a-Se-Sb-S (24 at.% Sb and 24 at.% S, balance Se) was studied in ML-DFT-r2SCAN (remark: a learned potential made the glass), where its low-frequency dielectric constant equals 17. Within ML-DFT-r2SCAN, amorphous hafnium lanthanum aluminum oxide (Hf0.74La0.15Al0.11O1.87) (remark: a learned potential made the glass) is found to have a low-frequency dielectric constant of 19.